compound, symmetry, functional, total (electronic + ionic) dielectric constant
monoclinic La14Mo5O36, C2, ML-r²SCAN, 20.1
K4Zn3F10, I4/mmm, ML-r2SCAN and HSE06, 8.0
TlNO3, Pnma, ML-r²SCAN, 14.8
triclinic FeTiSnO6, P-1, ML-r2SCAN+U and HSE06, 29.6
Zn2NiTa2O8, C2/c, "ML-r2SCAN+U, with HSE06's ε∞", 16.4
triclinic Ca4Eu2FeCo2Ge6O21, P-1, ML-r2SCAN+U and HSE06, 11.4
Sr3MoN4, C2/c, ML-r²SCAN, 12.8
orthorhombic K3CuO2, Ibam, ML-r2SCAN+U and HSE06, 7.7
cubic Te2OsH6, Fm-3m, ML-r²SCAN, 14.2
Zn2SnCN4, Pmn21, ML-r2SCANh, 10.1
CaB2O4, C2/m, ML-r2SCAN and r2SCAN+rVV10, 7.5
orthorhombic SrLaAgTeS2, Cmcm, ML-r²SCAN, 14.6